Estimates for ideal, clean interfaces

monoclinic Ir4Si5(100) on orthorhombic Ir2Si(001) was studied in estimated r²SCAN+rVV10, where its interfacial work of separation equals 3.48 J m⁻².

Within estimated r²SCAN+rVV10, P63/mmc Ti(0001) on Fd-3m ZrW2(110) is found to have an interfacial work of separation of 5.01 J m⁻².

Within estimated r²SCAN+rVV10, Pt(001) on WSi2(001) (molybdenum disilicide structure) (remark: this method has passed no lab check, and failed one on pairs that react) is found to have an interfacial work of separation of 5.25 J m⁻².

hexagonal CuScO2(11-20) on rhombohedral SrCN2(01-12) was studied in estimated r²SCAN+rVV10, where its interfacial work of separation equals 1.22 J m⁻².

Within estimated r²SCAN+rVV10, cubic Ir(111) on cubic TmMg(100) is found to have an interfacial work of separation of 4.56 J m⁻².

Within estimated r²SCAN+rVV10, rhombohedral GeTe(11-20) on orthorhombic K2Se3(100) is found to have an interfacial work of separation of 0.54 J m⁻².

Within estimated r²SCAN+rVV10, tetragonal FeNi(101) on monoclinic TaAs2(10-1) is found to have an interfacial work of separation of 2.61 J m⁻².

hexagonal Nb2AlC(0001) on cubic RuAl(111) was studied in estimated r²SCAN+rVV10, where its interfacial work of separation equals 5.34 J m⁻².

trigonal BaMg2Bi2(0001) on orthorhombic CaCl2(100) was studied in estimated r²SCAN+rVV10, where its interfacial work of separation equals 0.38 J m⁻².

Within estimated r²SCAN+rVV10, L12 Ni3Si(110) on orthorhombic ZrGe2(010) is found to have an interfacial work of separation of 3.88 J m⁻².

Within estimated r²SCAN+rVV10, the YOF(0001) (rhombohedral oxyfluoride structure)/Ir(001) interface (remark: this method failed a lab check: a work of adhesion's change between two substrates) is found to have an interfacial work of separation of 0.56 J m⁻².

Within estimated r²SCAN+rVV10, L12 PaIr3(100) on cubic MgAl2O4(100) (remark: this method failed a lab check: work of separation) is found to have an interfacial work of separation of 2.94 J m⁻².

tetragonal MoO2(100) on cubic LaRu2(110) was studied in estimated r²SCAN+rVV10, where its interfacial work of separation equals 2.46 J m⁻².

P41212 SiO2(001) on Pbca PdS2(001) was studied in estimated r²SCAN+rVV10, where its interfacial work of separation equals 0.6 J m⁻².

Within estimated r²SCAN+rVV10, Fm-3m Rh2P(111) on P4/mmm MnIr(112) is found to have an interfacial work of separation of 3.44 J m⁻².

orthorhombic Ni2Si(100) on orthorhombic Ag3PSe4(110) was studied in estimated r²SCAN+rVV10 (remark: this method failed a lab check: work of separation), where its interfacial work of separation equals 1.69 J m⁻².

hexagonal MoTe2(0001) on tetragonal AuI(001) was studied in estimated r²SCAN+rVV10, where its interfacial work of separation equals 0.23 J m⁻².

Fm-3m NiSi2(110) on Fm-3m InTe(111) was studied in estimated r²SCAN+rVV10, where its interfacial work of separation equals 1.19 J m⁻².

Within estimated r²SCAN+rVV10, P63/mmc Ti3Al(20-21) on Cmcm InVO4(011) (remark: this method failed a lab check: work of separation) is found to have an interfacial work of separation of 3.28 J m⁻².

trigonal AlPO4(0001) on rhombohedral CaCO3(0001) was studied in estimated r²SCAN+rVV10, where its interfacial work of separation equals 1.6 J m⁻².

Within estimated r²SCAN+rVV10, rhombohedral NdAlO3(11-20) on ferroelectric orthorhombic HfO2(110) is found to have an interfacial work of separation of 2.46 J m⁻².

I4/mmm TiAl3(001) on P63/mcm Ti5Si3(0001) was studied in estimated r²SCAN+rVV10, where its interfacial work of separation equals 3.34 J m⁻².

P63/mmc Ti2AlC(0001) on Pnma YCrO3(100) was studied in estimated r²SCAN+rVV10 (remark: this method failed a lab check: work of separation), where its interfacial work of separation equals 3.76 J m⁻².

Within estimated r²SCAN+rVV10, P-6m2 WC(10-10) on P4/nmm LaCuOSe(101) (remark: this method failed a lab check: work of separation) is found to have an interfacial work of separation of 0.99 J m⁻².

hexagonal PdTe(10-10) on antiferroelectric PbZrO3(100) was studied in estimated r²SCAN+rVV10 (remark: this method failed a lab check: work of separation), where its interfacial work of separation equals 0.45 J m⁻².

3C-Ag(111) on rhombohedral NaNO3(0001) was studied in estimated r²SCAN+rVV10 (remark: this method failed a lab check: work of separation), where its interfacial work of separation equals 0.39 J m⁻².

Within estimated r²SCAN+rVV10, Fm-3m Pd(111) on R-3m PdCoO2(0001) is found to have an interfacial work of separation of 4.44 J m⁻².

Within estimated r²SCAN+rVV10, cubic YZn(111) on tetragonal MoO2(101) is found to have an interfacial work of separation of 2.98 J m⁻².

cubic FeRh(100) on hexagonal YGa2(10-11) was studied in estimated r²SCAN+rVV10, where its interfacial work of separation equals 3.05 J m⁻².

Within estimated r²SCAN+rVV10, hexagonal PdTe(10-10) on cubic CaS(100) (remark: this method failed a lab check: work of separation) is found to have an interfacial work of separation of 0.36 J m⁻².

orthorhombic NbB(010) on cubic ScAl3(110) was studied in estimated r²SCAN+rVV10, where its interfacial work of separation equals 3.61 J m⁻².

α-Li2O(111) on cubic SrCl2(111) was studied in estimated r²SCAN+rVV10, where its interfacial work of separation equals 0.22 J m⁻².